Q: What does ML-r2SCAN+U give for Mg3Mn6V4FeO20 (space group P1)?
A: The estimated band-gap deformation potential dE_g/d ln V is 1.73 eV.

Q: What does ML-r2SCAN give for NiMoO4 (space group Cmcm)?
A: The estimated band-gap deformation potential dE_g/d ln V is 1.31 eV.